At the ML-r²SCAN+rVV10 level, P63/m Nb3Te4(10-10) on Fm-3m PtSn2(111) (remark: this method failed a lab check) shows a work of interfacial separation of 1.08 J m⁻².

According to ML-r²SCAN+rVV10, a film of cubic La2O3(110) on monoclinic In2S3(100) (remark: this method failed a lab check) has a work of interfacial separation of 0.81 J m⁻².

At the ML-r²SCAN+rVV10 level, Pmmn Cu3Al(001) on I-42m Cu2CdSnTe4(101) (remark: this method failed a lab check) shows a work of interfacial separation of 1.27 J m⁻².

According to ML-r²SCAN+rVV10, a film of tetragonal Mo5Si3(101) on tetragonal SrHCl(001) (remark: this method failed a lab check) has a work of interfacial separation of 0.63 J m⁻².

According to ML-r²SCAN+rVV10, a film of cubic LaNi2(111) on orthorhombic Ag3Sn(001) (remark: this method failed a lab check) has a work of interfacial separation of 2.22 J m⁻².

At the ML-r²SCAN+rVV10 level, a film of fcc Rh(111) on trigonal AgScSe2(10-10) (remark: this method failed a lab check) shows a work of interfacial separation of 2.15 J m⁻².

At the ML-r²SCAN+rVV10 level, a film of tetragonal LaOBr(001) on tetragonal ScVO4(110) (remark: this method failed a lab check) shows a work of interfacial separation of 0.29 J m⁻².

At the ML-r²SCAN+rVV10 level, a film of tetragonal FePt(100) on fcc Cu(100), fit 4 (remark: this method failed a lab check) shows a work of interfacial separation of 3.67 J m⁻².